Estimated by a model fitted to DFT

Formula; System; Theory; Result
wurtzite GaN; nearest-neighbour configuration of a single Mn atom replacing Ga and the Zn-on-Ga substitution; ML-predicted HSE06; pair binding energy (Mn_Ga(-1) + Zn_Ga(-1) → Mn_Ga–Zn_Ga(-2)) -0.48 eV
anatase (TiO2); substitutional W on the Ti site paired with substitutional Nb on the Ti site at nearest-neighbour distance; ML-HSE06; binding energy (positive if they attract) (between neutral defects) -0.01 eV